Properties predicted by machine learning

When a-TiO2-TeO2 (molar ratio 92:8) is calculated with ML-r²SCAN with HSE06's shift (remark: a learned potential made the glass; this method failed a lab check), the predicted Tauc gap is 3.8 eV.
When a-Te95Ge5 is calculated with ML-r²SCAN with HSE06's shift (remark: a learned potential made the glass; this method failed a lab check), the predicted Tauc gap is 0.5 eV.
We ran ML-r²SCAN with HSE06's shift on amorphous Ta71Pb29 oxide (remark: a learned potential made the glass; this method failed a lab check) and found that its predicted Tauc gap is 4.3 eV.
When a-Ge37Sb32Se21S10 is calculated with ML-r²SCAN with HSE06's shift (remark: a learned potential made the glass; this method failed a lab check), the predicted Tauc gap is 0.4 eV.
We ran ML-r²SCAN with HSE06's shift on a-In2O3–P2O5–SiO2 (60.5 mol% In2O3, 14.9 mol% P2O5, 24.6 mol% SiO2) (remark: a learned potential made the glass; this method failed a lab check) and found that its predicted Tauc gap is 3.1 eV.
We ran ML-r²SCAN with HSE06's shift on a-La2O3–PbO–B2O3 (49.6 mol% La2O3, 42.5 mol% PbO, 7.9 mol% B2O3) (remark: a learned potential made the glass; this method failed a lab check) and found that its predicted Tauc gap is 3.1 eV.
When amorphous Sb20As4Se76 is calculated with ML-r²SCAN with HSE06's shift (remark: a learned potential made the glass; this method failed a lab check), the predicted Tauc gap is 1.2 eV.
We ran ML-r²SCAN with HSE06's shift on a-S60In23Sb17 (remark: a learned potential made the glass; this method failed a lab check) and found that its predicted Tauc gap is 1.8 eV.
We ran ML-r²SCAN with HSE06's shift on amorphous Si47La34Hf19 oxide (remark: a learned potential made the glass; this method failed a lab check) and found that its predicted Tauc gap is 6.2 eV.
When a-SiO2–B2O3–SrO (75.7 mol% SiO2, 13 mol% B2O3, 11.3 mol% SrO) is calculated with ML-r²SCAN with HSE06's shift (remark: a learned potential made the glass; this method failed a lab check), the predicted Tauc gap is 7.1 eV.
We ran ML-r²SCAN with HSE06's shift on a-Sb42Ta37Ge21 (remark: a learned potential made the glass; this method failed a lab check) and found that its predicted Tauc gap is 1.7 eV.
We ran ML-r²SCAN with HSE06's shift on amorphous Hf45Y25Al16La14 oxynitride with 50% N (remark: a learned potential made the glass; this method failed a lab check) and found that its predicted Tauc gap is 3.3 eV.
When amorphous Si96La4 oxide is calculated with ML-r²SCAN with HSE06's shift (remark: a learned potential made the glass; this method failed a lab check), the predicted Tauc gap is 7.1 eV.
We ran ML-r²SCAN with HSE06's shift on a-WO3-Y2O3 (molar ratio 95.8:4.2) (remark: a learned potential made the glass; this method failed a lab check) and found that its predicted Tauc gap is 4.0 eV.
When a-Si0.52B0.24Y0.24O1.37N0.26 is calculated with ML-r²SCAN with HSE06's shift (remark: a learned potential made the glass; this method failed a lab check), the predicted Tauc gap is 5.5 eV.
We ran ML-r²SCAN with HSE06's shift on amorphous Te54Ag22Ti14Si10 oxide (remark: a learned potential made the glass; this method failed a lab check) and found that its predicted Tauc gap is 3.4 eV.
When a-Nb2O5–BaO–SiO2–TiO2 (38.9 mol% Nb2O5, 44.4 mol% BaO, 11.1 mol% SiO2, 5.6 mol% TiO2) is calculated with ML-r²SCAN with HSE06's shift (remark: a learned potential made the glass; this method failed a lab check), the predicted Tauc gap is 4.6 eV.
When amorphous Si66Al22B12 oxynitride with 29% N is calculated with ML-r²SCAN with HSE06's shift (remark: a learned potential made the glass; this method failed a lab check), the predicted Tauc gap is 5.6 eV.
When amorphous Ge45As16Se39 is calculated with ML-r²SCAN with HSE06's shift (remark: a learned potential made the glass; this method failed a lab check), the predicted Tauc gap is 0.7 eV.
We ran ML-r²SCAN with HSE06's shift on a-Ge46Te26As21P7 (remark: a learned potential made the glass; this method failed a lab check) and found that its predicted Tauc gap is 0.3 eV.
We ran ML-r²SCAN with HSE06's shift on a-SnO2–GeO2–WO3 (74 mol% SnO2, 18 mol% GeO2, 8 mol% WO3) (remark: a learned potential made the glass; this method failed a lab check) and found that its predicted Tauc gap is 2.9 eV.
When a-Se65Bi35 is calculated with ML-r²SCAN with HSE06's shift (remark: a learned potential made the glass; this method failed a lab check), the predicted Tauc gap is 1.4 eV.
We ran ML-r²SCAN with HSE06's shift on a-Se46Te33Si21 (remark: a learned potential made the glass; this method failed a lab check) and found that its predicted Tauc gap is 1.1 eV.
When amorphous La53Zr34Si13 oxide is calculated with ML-r²SCAN with HSE06's shift (remark: a learned potential made the glass; this method failed a lab check), the predicted Tauc gap is 5.3 eV.
When amorphous B90Cr10 oxynitride with 28% N is calculated with ML-r²SCAN with HSE06's shift (remark: a learned potential made the glass; this method failed a lab check), the predicted Tauc gap is 4.4 eV.
When amorphous Hf69Pb31 oxide is calculated with ML-r²SCAN with HSE06's shift (remark: a learned potential made the glass; this method failed a lab check), the predicted Tauc gap is 3.7 eV.
When a-CaO–HfO2 (57 mol% CaO, 43 mol% HfO2) is calculated with ML-r²SCAN with HSE06's shift (remark: a learned potential made the glass; this method failed a lab check), the predicted Tauc gap is 5.4 eV.
We ran ML-r²SCAN with HSE06's shift on a-Sn43S35Te22 (remark: a learned potential made the glass; this method failed a lab check) and found that its predicted Tauc gap is 0.8 eV.
When a-SiO2–MgO–B2O3 (43.8 mol% SiO2, 43.8 mol% MgO, 12.4 mol% B2O3) is calculated with ML-r²SCAN with HSE06's shift (remark: a learned potential made the glass; this method failed a lab check), the predicted Tauc gap is 6.3 eV.
We ran ML-r²SCAN with HSE06's shift on a-Al0.8Si0.1Zr0.1O1.29N0.21 (remark: a learned potential made the glass; this method failed a lab check) and found that its predicted Tauc gap is 4.8 eV.
We ran ML-r²SCAN with HSE06's shift on a-TeO2-SiO2-TiO2 (molar ratio 67:23:10) (remark: a learned potential made the glass; this method failed a lab check) and found that its predicted Tauc gap is 3.7 eV.
We ran ML-r²SCAN with HSE06's shift on a-Se79W11S10 (remark: a learned potential made the glass; this method failed a lab check) and found that its predicted Tauc gap is 1.4 eV.